Estimated by a model fitted to DFT

surrogate HSE06 run on polar orthorhombic HfO2 (space group Pca21), nearest-neighbor Sn_Hf–P_O pair finished: association energy (isolated defects minus complex) for (P_O–Sn_Hf) (q = +1) from P_O (q = +1) + Sn_Hf (q = 0) = 0.73 eV
surrogate HSE06 run on corundum (Al2O3), nearest-neighbor Vac_Al–Na_Al pair finished: association energy (isolated defects minus complex) for (Na_Al–Vac_Al) (q = -3) from Na_Al (q = -2) + Vac_Al (q = -1) = 0.44 eV
ML-HSE06 run on diamond cubic Si (space group Fd-3m), nearest-neighbor Cu_i–Co_i pair finished: association energy (isolated defects minus complex) for neutral defects = 0.64 eV
surrogate HSE06 run on beta-Ga2O3, nearest-neighbor S_O–Mo_Ga pair finished: association energy (isolated defects minus complex) for (Mo_Ga–S_O) (q = 0) from Mo_Ga (q = 0) + S_O (q = 0) = 0.06 eV